Estimated by a model fitted to DFT

crystal	theory	remark	result
TbHg (111) [Pm-3m] deposited on Ti6Ge5 (110) [Ibam]	estimated r2SCAN+rVV10	-	work of separation (WoS) 2.82 J/m^2
ScSb (100) [Fm-3m] deposited on TaGe2 (0001) [P6222]	estimated r2SCAN+rVV10	-	work of separation (WoS) 1.98 J/m^2
PrPt2 (100) [Fd-3m] deposited on Pd7Se4 (010) [P21212]	estimated r2SCAN+rVV10	-	work of separation (WoS) 3.01 J/m^2
Rh (110) [Fm-3m] deposited on Bi2In4S9 (100) [P21/m]	estimated r2SCAN+rVV10	this method failed a lab check: work of separation	work of separation (WoS) 1.7 J/m^2
Gd2BiO2 (103) [I4/mmm] deposited on Sc5Ge3 (10-11) [P63/mcm]	estimated r2SCAN+rVV10	-	work of separation (WoS) 1.81 J/m^2
La2BiO2 (103) [I4/mmm] deposited on RbHoSe2 (10-14) [R-3m]	estimated r2SCAN+rVV10	this method failed a lab check: work of separation	work of separation (WoS) 1.02 J/m^2
Cmcm CaTi2O4(021) on P6/mmm ScB2(0001)	estimated r2SCAN+rVV10	-	work of separation (WoS) 4.5 J/m^2
FePt (001) [P4/mmm] deposited on CoGe2 (111) [Cmce]	estimated r2SCAN+rVV10	-	work of separation (WoS) 4 J/m^2
TiN (100) [Fm-3m] deposited on Cs2HgO2 (101) [I4/mmm]	estimated r2SCAN+rVV10	this method failed a lab check: work of separation	work of separation (WoS) 0.65 J/m^2
CuAu (101)/BaO (110) stack	estimated r2SCAN+rVV10	this method failed a lab check: a work of adhesion's change between two substrates	interfacial cleavage energy 0.99 J/m^2
Ir2Si (001) [Pnma] deposited on Ta2N (10-10) [P-31m]	estimated r2SCAN+rVV10	-	work of separation (WoS) 4.18 J/m^2
Ga2AsP (112) [P-4m2] [zincblende (110)] deposited on ZnAl2O4 (110) [Fd-3m]	estimated r2SCAN+rVV10	-	work of separation (WoS) 1.34 J/m^2